Crystal, Theory, Remark, Work of separation W_sep [J m-2]
Pb(001) on Ti2N(110) (anti-rutile structure), ML-r2SCAN+rVV10, this method failed a lab check, 2.22
strontium(001) on carbon(111) (diamond type), ML-r2SCAN+rVV10, this method failed a lab check, 1.29
yttrium(0001) on orthorhombic perovskite-structured lanthanum scandate (100), ML-r2SCAN+rVV10, this method failed a lab check, 1.86
lead(111) on ruthenium diboride-structured osmium diboride (210), ML-r2SCAN+rVV10, this method failed a lab check, 1.60
strontium(111) on MnP-structured nickel monosilicide (011), ML-r2SCAN+rVV10, this method failed a lab check, 2.32
Cd(0001) on GaN(11−20) (wurtzite structure), ML-r2SCAN+rVV10, this method failed a lab check, 0.96
rhenium(0001) on scheelite-structured strontium molybdate (112), ML-r2SCAN+rVV10, this method failed a lab check, 1.04
K(110) on LaPO4(001) (monazite structure), ML-r2SCAN+rVV10, this method failed a lab check, 0.46
In(101) on Pt2Si(112) (ThH2 structure), ML-r2SCAN+rVV10, this method failed a lab check, 2.07
Al3Sc(111) on IrSi(011) (MnP structure), ML-r2SCAN+rVV10, this method failed a lab check, 2.89
Cu(001) on TiO2(101) (anatase structure), ML-r2SCAN+rVV10, this method failed a lab check, 0.95
Ir(111) on Ga2O3(010) (β-gallia structure), ML-r2SCAN+rVV10, this method failed a lab check, 2.09
CuAu(101) on calcite-structured calcium carbonate (10−14), ML-r2SCAN+rVV10, this method failed a lab check, 0.58
RuAl(110) on PbF2(110) (fluorite structure), ML-r2SCAN+rVV10, this method failed a lab check, 0.78
barium(110) on MnP-structured nickel germanide (011), ML-r2SCAN+rVV10, this method failed a lab check, 2.05
gallium(010) on rock salt-structured vanadium carbide (001), ML-r2SCAN+rVV10, this method failed a lab check, 1.54